# Values estimated by a neural network for materials that may not exist (not first-principles results)

According to ML-DD-r2SCANH with spin-orbit coupling, Rb4Ba4Te3S3O24 in R-3m has an excess of the least direct gap over the band gap by DD-r2SCANH of 0.01 eV.

According to ML-DD-r2SCANH, BeAlInSe4 in I-4 has an excess of the least direct gap over the band gap by DD-r2SCANH of 0.00 eV.